Rough figures, taken from calculations and perturbed at random.

Based on approximate r2SCAN with HSE06 band edges, the electron barrier for a beryllium/aluminum antimonide (001) stack (remark: this method failed a lab check: a barrier's change between two contacts on one III–V crystal; this method failed a lab check: a barrier's change between two nitrides or other such compounds on Si or Ge) is estimated at about 0.79 eV.
For the Y-W pair (Y<sub>Hf</sub>–W<sub>Hf</sub>) in monoclinic HfO<sub>2</sub>, the approximate HSE06 hybrid DFT transition level below conduction band (-1/-2) is 0.7 eV.
For the monolayer bismuth selenide/cobalt disilicide (110) interface (remark: the sheet didn't stay whole; this method failed a lab check: a barrier's change between two contacts, against spectra), we find the approximate r2SCAN+rVV10 with HSE06 band edges electron barrier to be -0.3 eV.
The approximate r2SCAN meta-GGA transition level above valence band (0/-2) for Ba on Hf's site next to Mg on Hf's site in monoclinic HfO2 (P21/c) (remark: the host may rearrange around Ba_Hf–Mg_Hf(0); the host may rearrange around Ba_Hf–Mg_Hf(-2)) is 0.5 eV.
At the approximate HSE06 hybrid DFT level, the migration barrier (in all three dimensions) for Pt hopping between interstitial positions in rhombohedral LiTaO<sub>3</sub> (+2 charge state) is about 0.65 eV.
The approximate HSE06 hybrid DFT functional places the binding energy (positive if they attract) (between neutral defects) for the Ga-As pair (Ga<sub>i</sub>–As<sub>N</sub>) in wurtzite GaN (P6<sub>3</sub>mc) at 0.22 eV.
For reference, the approximate r2SCAN with HSE06 band edges hole barrier for Ni2Si on GaN(000-1) (remark: this method failed its lab check) is 2.4 eV.
When Te on As's site next to Zn on Ga's site in CuAu-I ordered InGaAs2 (P-4m2, an ordered alloy) is treated with approximate HSE06 hybrid DFT, the binding energy (positive if they attract) (between neutral defects) is about 0.77 eV.
Based on approximate r2SCAN meta-GGA, the segregation energy (from the interior of Si0.5Ge0.5) for the lithium interstitial defect at the interface formed by Si<sub>0.5</sub>Ge<sub>0.5</sub> on the (001) face of germanium (1.55×10¹⁴ per cm²) (remark: the alloy is an ordered stand-in) is estimated at 0.1 eV.
Approximate r2SCAN meta-GGA puts the migration barrier (in all three dimensions) for Cl hopping between interstitial positions in 3C-SiC (-1 charge state) (remark: At the lowest form or the saddle a carrier is only weakly bound, and spreads over much of the supercell) at 1.11 eV.
The value we adopt for the approximate r2SCAN meta-GGA migration barrier (within the (0 0 1) plane) of C hopping between interstitial positions in wurtzite ZnO (+4 charge state) is about 1.8 eV.
The approximate r2SCAN meta-GGA data give the activation energy of diffusion for Ta-vacancy-assisted migration of Ta-site Mo in bcc Ta as 3.93 eV.
